Learned estimates of DFT results for real and hypothetical materials (not simulated directly):

At the ML-r2SCAN+rVV10 level, TcZnSr3O6 (No. 167) shows an estimated VBM–CBM gap of 2.15 eV.
At the ML-r2SCAN+rVV10 level, amorphous Ge21Si6Se51S22 (remark: a learned potential made the glass) shows a formation energy relative to the pure elements of -0.23 eV/atom.
According to ML-r2SCAN, the (10-10) face of Sn2Pd3Y (No. 194) has an energy of hydrogen adsorption with the regularized-restored SCAN (r²SCAN) functional of -0.45 eV.
At the ML-BEEF-vdW, on RPBE's structures level, the (11-20) surface of Cs3SrNp2O9 (P-3m1) shows an E_ads of CO (BEEF-vdW) of -0.53 eV.
At the ML-r2SCAN+rVV10 level, CsYGeCl6 (P312) shows an effective hole mass of 19.6 m0.
At the ML-r2SCAN+rVV10 level, amorphous La0.47Si0.31Hf0.22O0.71N0.71 (remark: a learned potential made the glass) shows a mass per unit volume of 6.25 g/cm^3.
At the ML model of a learned potential level, amorphous As70Sb18Te7Ga5 shows a density (d) of 5.19 g/cm^3.
At the ML-r2SCAN+rVV10 level, Pnma Sr3SiO(100) on I-43d Y2C3(100) (remark: this method failed a lab check) shows an interface separation energy of 1.24 J/m^2.